{"formula": "Ba0.5Pb0.5Ti0.75Ge0.25O3/SrSnO3 interface, coherently strained to (001)-oriented BiAl0.25Sc0.75O3", "xc": "an ML model of a dielectric-dependent hybrid + spin-orbit coupling", "remark": "this method failed a lab check", "hole barrier from the first layer into the second [eV]": 1.54}